According to ML-r²SCAN+rVV10, tetragonal lanthanum tritelluride (LaTe$_3$) (space group #113) (temp. 300 K) has a four phonon percent of heat carrying phonons scattering of 7.9. At the ML-r²SCAN level, orthorhombic calcium scandate (CaSc$_2$O$_4$) (space group #62) (temp. 300 K) shows a four phonon percent of heat carrying phonons scattering of 7.8. According to ML-r²SCAN+U+rVV10, Ce2Br5Cl (space group Pm) (at 300 K) has a four phonon percent of heat carrying phonons scattering of 9.9. According to ML-r²SCAN, orthorhombic SrPtO$_3$ (strontium platinum oxide) (space group #63) (temp. 300 K) has a four phonon percent of heat carrying phonons scattering of 4.68.